{"compound": "non-crystalline ZnO–WO3 (79 mol% ZnO, 21 mol% WO3)", "method": "ML-r2SCAN+rVV10", "remark": "a learned potential made the glass", "mass density ρm [g/cm^3]": 6.04}
{"compound": "Ca6CdSi3Sb2P8", "space_group": "No. 14", "system": "point defect Cu_Si", "method": "an ML model of the study of a defect (r2SCAN, against HSE06's band edges, with one trapped carrier's self-interaction removed)", "remark": "further charges may be stable", "energy of formation of the defect with the Fermi energy at the gap centre, in the growth limit that favours it [eV]": 1.50}
{"compound": "Rh on AlGaN2(0001)", "method": "ML-r2SCAN with HSE06 band edges", "remark": "this method failed a lab check", "Ec − EF at the interface [eV]": 2.60}
{"compound": "Cu10Ag7Sb6Pd", "space_group": "No. 186", "method": "ML-DFT (r2SCAN)", "bulk elastic modulus [GPa]": 100}
{"compound": "C13H10N2O6S", "space_group": "No. 2", "method": "ML-DFT (r2SCAN)", "predicted electronic band gap [eV]": 2.29}
{"compound": "Ca8La4AgRu3", "space_group": "Pm", "method": "ML-DFT (r2SCAN)", "heat of formation [eV/atom]": -0.12}
{"compound": "Bi2Fe2O5", "space_group": "No. 62", "method": "ML-r2SCAN+U", "remark": "without LO-TO splitting", "ω_max(Γ) [1/cm]": 596}
{"compound": "Be2Ge2Sb3P", "space_group": "No. 5", "system": "Be and Ge on each other's sites, charge: 0", "method": "ML-DFT (r2SCAN)", "defect formation energy E_form of a closely spaced antisite pair [eV]": 0.83}
{"compound": "Fe(110) contact to ML WSSe (S side down)", "method": "ML-r2SCAN+rVV10", "unrelaxed work of adhesion [J/m^2]": 1.40}
{"compound": "Zr2Sc2CoPd2Rh", "space_group": "No. 2", "method": "ML-DFT (r2SCAN)", "modulus of rigidity (G) [GPa]": 44.1}
{"compound": "4H-SiC(000-1)/PtGa2 interface", "method": "ML-r2SCAN with HSE06 band edges", "remark": "this method failed a lab check", "Ec − EF at the interface [eV]": 1.40}
{"compound": "Pb2Mo2O(P2O7)2", "space_group": "No. 2", "system": "migration of the oxygen vacancy, ion charge: 2, path: the easiest", "method": "ML-r2SCAN+U on a learned potential's paths", "diffusion energy barrier [eV]": 0.77}